Estimates for ideal, clean interfaces

Formula, Theory, Remark, Work of separation W_sep [J m⁻²]
trigonal SiO2(01-11) on an orthorhombic ScAlN2(110) [wurtzite (10-10)] substrate, ML-predicted r²SCAN+rVV10, -, 1.96
cubic Al(110) on a cubic PdAs2(111) substrate, ML-predicted r²SCAN+rVV10, -, 2.18
rhombohedral TlBiS2(0001) on a rhombohedral TlSbTe2(11-20) substrate, ML-predicted r²SCAN+rVV10, -, 0.27
Co2Si-type Ni2Si(101)–Au(001) interface, ML-predicted r²SCAN+rVV10, "this method has passed no lab check, and failed one on pairs that react", 2.96
orthorhombic Co2Si(100) on a rhombohedral Sb2TeSe2(0001) substrate, ML-predicted r²SCAN+rVV10, this method failed a lab check: work of separation, 1.88
tetragonal Hf3Te2(001) on a cubic NaF(100) substrate, ML-predicted r²SCAN+rVV10, this method failed a lab check: work of separation, 0.22
tetragonal PrSF(001) on a tetragonal Cu2ZnSnS4(100) substrate, ML-predicted r²SCAN+rVV10, -, 0.45
tetragonal CuMnAs(100) on a hexagonal Hf(10-10) substrate, ML-predicted r²SCAN+rVV10, -, 3.24
Cmmm Ta5B6(010) on R-3m BaSiF6(10-10), ML-predicted r²SCAN+rVV10, this method failed a lab check: work of separation, 0.45
hexagonal Mn5Ge3(10-10) on a cubic LiZnN(100) substrate, ML-predicted r²SCAN+rVV10, this method failed a lab check: work of separation, 1.56
I4/mmm Rb2CaH4(001) on Immm Rb2PtS2(011), ML-predicted r²SCAN+rVV10, -, 0.26
tetragonal WB(001) on a tetragonal CoSn2(101) substrate, ML-predicted r²SCAN+rVV10, -, 2.38
orthorhombic BaZnOS(010) on a cubic Cu3TaTe4(100) substrate, ML-predicted r²SCAN+rVV10, -, 0.49
TaN(10-11) [P-6m2] on a cubic ThO2(111) substrate, ML-predicted r²SCAN+rVV10, this method failed a lab check: work of separation, 1.96
rhombohedral PtCoO2(11-20) on a cubic NdTe(100) substrate, ML-predicted r²SCAN+rVV10, -, 2.56
tetragonal MgF2(110) on a tetragonal AgInS2(101) substrate, ML-predicted r²SCAN+rVV10, -, 0.64
cubic KF(100) on a tetragonal AlInAs2(001) [zincblende (100)] substrate, ML-predicted r²SCAN+rVV10, -, 0.41
P4/mmm CuAu(001) on Fm-3m Ar(110), ML-predicted r²SCAN+rVV10, this method failed a lab check: work of separation, 0.2
hexagonal Ti5Si3(10-11) on a trigonal MgI2(0001) substrate, ML-predicted r²SCAN+rVV10, this method failed a lab check: work of separation, 0.48
Pnma YF3(010) on I-42d ZnSnSb2(100), ML-predicted r²SCAN+rVV10, -, 0.19
Im-3m V(111) on Fd-3m Bi2Ru2O7(111), ML-predicted r²SCAN+rVV10, -, 5.15
cubic LaSn3(100) on a cubic Pt(111) substrate, ML-predicted r²SCAN+rVV10, -, 3.48
orthorhombic BaMgF4(010) on a rhombohedral KErS2(10-14) substrate, ML-predicted r²SCAN+rVV10, -, 0.66
cubic NdHg(111) on a cubic Co(111) substrate, ML-predicted r²SCAN+rVV10, -, 2.79
I-42d ZnSiAs2(101) on F-43m BeTe(110), ML-predicted r²SCAN+rVV10, -, 0.55
Sr-ended orthorhombic perovskite-type SrZrO3(010)–Ag(001) interface, ML-predicted r²SCAN+rVV10, this method failed a lab check: a work of adhesion's change between two substrates, 0.8
cubic CuBr(110) on a cubic InP(100) substrate, ML-predicted r²SCAN+rVV10, -, 1.06
Fd-3m LuRh2(111) on Fm-3m LaH2(111), ML-predicted r²SCAN+rVV10, -, 2.95
hexagonal Tm(10-10) on a hexagonal Ti2GaN(0001) substrate, ML-predicted r²SCAN+rVV10, -, 3.22
Pnma Sr2Si(010) on P3121 GaPO4(0001), ML-predicted r²SCAN+rVV10, -, 2.78
Pm-3m ZrRh3(100) on Fm-3m ScS(100), ML-predicted r²SCAN+rVV10, -, 2.83
monoclinic Cu6Sn5(100) on a cubic ScNi2(100) substrate, ML-predicted r²SCAN+rVV10, -, 2.86